None of the values below was calculated or measured; each is a machine-learned estimate of what the named method would yield. Some random noise has been added.

Modelling one B atom in place of a host Si atom at an interface site in the Ca/Si(001) stack (remark: an idealized interface) with ML-estimated r2SCAN, one finds that the dopant segregation energy is -0.7 eV.
ML-estimated r2SCAN | C at an interstitial site at the buried interface of CaBi2-covered Si(001) (remark: an idealized interface) | segregation energy (final minus initial energy as the dopant leaves the semiconductor interior for the best interface site) | -2.51 eV
Checked the ML-estimated r2SCAN dopant segregation energy (positive if the dopant prefers the semiconductor interior to every interface site) for a single Zn atom replacing Si where Ga meets Si(110) (remark: an idealized interface) and got -1.0 eV.
If you need the segregation energy (minimum dopant energy over interface sites minus its energy within the semiconductor) for a single S interstitial at the plane of contact between Rh2Ge (Co2Si type) and Si(001) (remark: an idealized interface), ML-estimated r2SCAN gives -2.22 eV.
